Estimates from a network trained on simulations for known or invented materials (not calculations)

Ag2CdSiS4 (Pmn21), Pd on Ag's site, in the growth that favours it most
functional: ML-r2SCAN with HSE06 band edges
remark: further charges may be stable
ΔHf (EF = E_VBM + Eg/2): 1.04 eV

Ba2CaP2 (Ibam), Ca on the Ba site (Ca_Ba), in the growth that favours it most
functional: ML-r2SCAN+rVV10 with HSE06 band edges
remark: further charges may be stable
ΔHf (EF = E_VBM + Eg/2): 0.38 eV

calcium scandium oxide (Pna2_1), interstitial Ca (Ca_i), in the growth that favours it most
functional: ML-r2SCAN with HSE06 band edges
remark: further charges may be stable
ΔHf (EF = E_VBM + Eg/2): 2.48 eV

MgAs2 (I4122), C on As's site, in the growth that favours it most
functional: ML-r2SCAN with HSE06 band edges
remark: further charges may be stable
ΔHf (EF = E_VBM + Eg/2): 3.29 eV

Nb3Sb2Te5 (I-43m), As atom occupying a Te lattice site (As_Te), in the growth that favours it most
functional: ML-r2SCAN with HSE06 band edges
remark: further charges may be stable
ΔHf (EF = E_VBM + Eg/2): 0.52 eV

Mg3OsI8 (P6_3mc), Li atom occupying a Mg lattice site (Li_Mg)
functional: an ML model of the study of a defect (r2SCAN+rVV10, against HSE06's band edges)
remark: further charges may be stable
defect formation energy for a midgap Fermi level, minimized over the allowed atomic chemical potentials: -0.62 eV

indium(II) selenide (P6_3/mmc), F atom occupying a Se lattice site (F_Se), in the growth that favours it most
functional: ML-r2SCAN+rVV10 with HSE06 band edges
remark: further charges may be stable
ΔHf (EF = E_VBM + Eg/2): 1.10 eV

Be2Ge2AsP3 (C2), Sn atom occupying a Be lattice site (Sn_Be)
functional: an ML model of the study of a defect (r2SCAN, against HSE06's band edges)
remark: further charges may be stable
defect formation energy for a midgap Fermi level, minimized over the allowed atomic chemical potentials: 1.37 eV

t-zirconium(IV) oxide, Mg atom occupying a Zr lattice site (Mg_Zr), in the growth that favours it most
functional: ML-r2SCAN with HSE06 band edges
remark: further charges may be stable
ΔHf (EF = E_VBM + Eg/2): 0.17 eV

BiSbO4 (C2/c), Te on Sb's site, in the growth that favours it most
functional: ML-r2SCAN with HSE06 band edges
remark: further charges may be stable
ΔHf (EF = E_VBM + Eg/2): 0.11 eV

Ba7Zr(BO3)6 (R-3), Cl on O's site, in the growth that favours it most
functional: ML-r2SCAN with HSE06 band edges
remark: further charges may be stable
ΔHf (EF = E_VBM + Eg/2): 1.52 eV

Mg4ZnSe5 (R3m), Sb atom occupying a Se lattice site (Sb_Se)
functional: an ML model of the study of a defect (r2SCAN+rVV10, against HSE06's band edges)
remark: further charges may be stable
defect formation energy for a midgap Fermi level, minimized over the allowed atomic chemical potentials: 1.79 eV

Y2Hf2O5Se2 (I4/mmm), Mg atom occupying an Y lattice site (Mg_Y), in the growth that favours it most
functional: ML-r2SCAN with HSE06 band edges
remark: further charges may be stable
ΔHf (EF = E_VBM + Eg/2): 0.45 eV

C11H20N2O3 (P1), F atom occupying an O lattice site (F_O), in the growth that favours it most
functional: ML-r2SCAN with HSE06 band edges
remark: further charges may be stable
ΔHf (EF = E_VBM + Eg/2): 1.75 eV

AgTaWO6 (C2/c), Co atom occupying a W lattice site (Co_W)
functional: an ML model of the study of a defect (r2SCAN+rVV10, against HSE06's band edges)
remark: further charges may be stable
defect formation energy for a midgap Fermi level, minimized over the allowed atomic chemical potentials: 1.72 eV

yttrium oxytungstate (P2_12_12_1), Hg atom occupying an Y lattice site (Hg_Y), in the growth that favours it most
functional: ML-r2SCAN with HSE06 band edges
remark: further charges may be stable
ΔHf (EF = E_VBM + Eg/2): 1.26 eV

distrontium silicide (Pnma), Li atom occupying a Sr lattice site (Li_Sr), in the growth that favours it most
functional: ML-r2SCAN with HSE06 band edges
remark: further charges may be stable
ΔHf (EF = E_VBM + Eg/2): 0.70 eV

Cd2FeSi3Ag6S12 (Imm2), Cd vacancy defect (Vac_Cd), in the growth that favours it most
functional: ML-r2SCAN with HSE06 band edges
remark: further charges may be stable
ΔHf (EF = E_VBM + Eg/2): 0.04 eV

Zn3CdSe4 (P-43m), Se on the Zn site (Se_Zn), in the growth that favours it most
functional: ML-r2SCAN with HSE06 band edges
remark: further charges may be stable
ΔHf (EF = E_VBM + Eg/2): 1.68 eV

BaSr4CaSb4 (P-1), Se interstitial defect (Se_i)
functional: an ML model of the study of a defect (r2SCAN+rVV10, against HSE06's band edges)
remark: further charges may be stable
defect formation energy for a midgap Fermi level, minimized over the allowed atomic chemical potentials: 1.54 eV

Cu3In2BSe6 (C2), F atom occupying a Se lattice site (F_Se), in the growth that favours it most
functional: ML-r2SCAN with HSE06 band edges
remark: further charges may be stable
ΔHf (EF = E_VBM + Eg/2): 1.49 eV

Li8TaNb7O24 (R3), V on Nb's site
functional: an ML model of the study of a defect (r2SCAN, against HSE06's band edges)
remark: further charges may be stable
defect formation energy for a midgap Fermi level, minimized over the allowed atomic chemical potentials: 0.18 eV

hexagonal dysprosium sesquioxide, B interstitial defect (B_i), in the growth that favours it most
functional: ML-r2SCAN with HSE06 band edges
remark: further charges may be stable
ΔHf (EF = E_VBM + Eg/2): 1.24 eV

Li2KI3 (C2/m), Te atom occupying an I lattice site (Te_I)
functional: an ML model of the study of a defect (r2SCAN+rVV10, against HSE06's band edges, with one trapped carrier's self-interaction removed)
remark: further charges may be stable
defect formation energy for a midgap Fermi level, minimized over the allowed atomic chemical potentials: 0.54 eV

CaIn2Se4 (Fddd), Se on the In site (Se_In), in the growth that favours it most
functional: ML-r2SCAN+rVV10 with HSE06 band edges
remark: further charges may be stable
ΔHf (EF = E_VBM + Eg/2): 1.32 eV

InS (P-6m2), In vacancy, in the growth that favours it most
functional: ML-r2SCAN+rVV10 with HSE06 band edges
remark: further charges may be stable
ΔHf (EF = E_VBM + Eg/2): 2.39 eV

Zn3Ge3Se2S4 (Pmn21), Se on Zn's site, in the growth that favours it most
functional: ML-r2SCAN+rVV10 with HSE06 band edges
remark: further charges may be stable
ΔHf (EF = E_VBM + Eg/2): 1.94 eV

magnesium germanium nitride (Pna2_1), Sb atom occupying a Ge lattice site (Sb_Ge), in the growth that favours it most
functional: ML-r2SCAN with HSE06 band edges
remark: further charges may be stable
ΔHf (EF = E_VBM + Eg/2): 2.13 eV

Mg3TaON3 (R3m), Ta vacancy, in the growth that favours it most
functional: ML-r2SCAN with HSE06 band edges
remark: further charges may be stable
ΔHf (EF = E_VBM + Eg/2): 6.86 eV

K2Mg2In2TeSe5 (Cm), Se on the Mg site (Se_Mg), in the growth that favours it most
functional: ML-r2SCAN+rVV10 with HSE06 band edges
remark: further charges may be stable
ΔHf (EF = E_VBM + Eg/2): 1.53 eV

MgZn(CN2)2 (I-42d), N on the C site (N_C), in the growth that favours it most
functional: ML-r2SCAN with HSE06 band edges
remark: further charges may be stable
ΔHf (EF = E_VBM + Eg/2): 3.02 eV

Mg3CdTe4 (P-43m), Al on Mg's site, in the growth that favours it most
functional: ML-r2SCAN+rVV10 with HSE06 band edges
remark: further charges may be stable
ΔHf (EF = E_VBM + Eg/2): -0.01 eV